Estimates from a network trained on simulations for real and hypothetical materials (not calculations).

When indium arsenide (110) covered by NbRh3 is calculated with ML-r²SCAN, the interface energy is 0.84 J/m².
We ran ML-r²SCAN on the (10-12) surface of CNbSc [P3m1, #156] and found that its surface energy is 1.84 J/m2.